Neural-network predictions for materials that may not exist (not simulated directly).

With ML-r2SCAN with HSE06 band edges, we obtain for a rhodium silicide/Cd<sub>2</sub>SeTe(110) Schottky junction (remark: this method failed a lab check) an n-type SBH of -0.1 eV.
With ML-r2SCAN with HSE06 band edges, we obtain for a dimolybdenum carbide/α-Ga<sub>2</sub>O<sub>3</sub>(0001) Schottky junction (remark: this method failed a lab check) an n-type SBH of 0.8 eV.
With ML-r2SCAN with HSE06 band edges, we obtain for LaIr2 on ZnSe(001) (remark: this method failed a lab check) an n-type SBH of 0.6 eV.
With ML-r2SCAN with HSE06 band edges, we obtain for a Be<sub>5</sub>Au/InAlAs<sub>2</sub>(110) Schottky junction (remark: this method failed a lab check) an n-type SBH of 0.4 eV.
With ML-r2SCAN with HSE06 band edges, we obtain for a europium disilicide/AlGaN<sub>2</sub>(0001) Schottky junction (remark: this method failed a lab check) an n-type SBH of 0.9 eV.
With ML-r2SCAN with HSE06 band edges, we obtain for a NbPtSi/aluminum nitride (000-1) Schottky junction (remark: this method failed a lab check) an n-type SBH of 2.4 eV.
With ML-r2SCAN with HSE06 band edges, we obtain for a NbCo<sub>2</sub>/indium phosphide (001) Schottky junction (remark: this method failed a lab check) an n-type SBH of 0.4 eV.
With ML-r2SCAN with HSE06 band edges, we obtain for BeCo on 3C-SiC(110) (remark: this method failed a lab check) an n-type SBH of 0.5 eV.